Machine-learning estimates, not calculations

Calculations on TaNi3(010)/InSe(0001) [P63/mmc] with ML-predicted r2SCAN+rVV10 (remark: this method failed a lab check: work of separation) yield a W_sep of 1.55 J m⁻².
Calculations on TaRu(110)/SrRuO3(010) with ML-predicted r2SCAN+rVV10 yield a W_sep of 5.02 J m⁻².
Calculations on Nb5Se4(110)/RhSi(110) with ML-predicted r2SCAN+rVV10 yield a W_sep of 1.33 J m⁻².
Calculations on PdCoO2(01-12)/InAs(110) with ML-predicted r2SCAN+rVV10 (remark: this method failed a lab check: work of separation) yield a W_sep of 1.18 J m⁻².
With ML-predicted r2SCAN+rVV10, we obtain for Pt3Si(10-1)/Ba2ZnO3(001) (remark: this method failed a lab check: work of separation) a W_sep of 1.93 J m⁻².
With ML-predicted r2SCAN+rVV10, we obtain for Pnma HfSi(210) on Pmmn Cu3Al(001) a W_sep of 2.59 J m⁻².
Calculations on NbP(101)/NbSi2(0001) with ML-predicted r2SCAN+rVV10 yield a W_sep of 3.22 J m⁻².
With ML-predicted r2SCAN+rVV10, we obtain for Cu(110)/TbAs(100) a W_sep of 1.89 J m⁻².